Values estimated by a neural network for possibly hypothetical materials (not calculations):

ML-r2SCAN meta-GGA run on Rb2BaNpO5 (Immm) finished: predicted band gap = 2.01 eV
ML-r2SCAN with HSE06 band edges run on PdZn contact to CdTe(001) (remark: this method failed a lab check) finished: electron barrier = 0.32 eV
ML-r2SCAN+rVV10 run on bilayer PbO (remark: this method failed a lab check) finished: work of separation = 0.352 J/m²
ML-r2SCAN+U run on CsHoNiWO6 (P21) finished: energy of formation = -2.52 eV per atom
ML-r2SCAN meta-GGA run on largely disordered HfY/amorphous HfO2 interface (remark: a learned potential made the glass; this method failed a lab check) finished: effective work function = 3.38 eV
ML-r2SCAN meta-GGA run on Lu5Si3 contact to Si(111), with interfacial Cl finished: interface energy = -0.05 J/m²
ML-r2SCAN meta-GGA run on TeGa6Al5Nb3O24 (Cm), (10-1) surface finished: surface energy = 1.02 J/m²
ML-r2SCAN meta-GGA run on amorphous B20Ca70Mo10 alloy (remark: a learned potential made the glass) finished: density = 2.09 g/cm³
ML-r2SCAN+rVV10 with HSE06 band edges run on trigonal Ti3O(0001) contact to orthorhombic Ag2O3(010) (remark: this method failed a lab check) finished: electron barrier = 0.43 eV
ML-r2SCAN meta-GGA run on Y6Sc3Fe5As10 (Amm2), As–Sc antisite pair, charge: 0 finished: energy to exchange two nearby atoms = 4.02 eV
ML-r2SCAN on a learned potential's paths run on Sc2Ta2C3 (C2/m), Sc vacancy diffusion, path: the easiest finished: migration barrier = 3.04 eV
ML-r2SCAN+rVV10 run on a-MgO–La2O3 (80.2 mol% MgO, 19.8 mol% La2O3) (remark: a learned potential made the glass) finished: formation energy = -3.13 eV/atom
ML-HSE06 hybrid DFT run on CaIn4S8 (R-3m) finished: predicted band gap = 0.00 eV
ML-r2SCAN meta-GGA run on Cs2La2Zr3O10 (P21/m), (10-1) surface finished: ionization potential = 4.08 eV
ML-DD-r2SCANH run on KAg7Al8O16 (P1) finished: predicted band gap = 3.59 eV
ML-r2SCAN+rVV10 with HSE06 band edges run on KDyS2 (R-3m), point defect Zr_Dy, in the growth that favours it most (remark: further charges may be stable) finished: formation energy with Fermi level in mid gap = -0.61 eV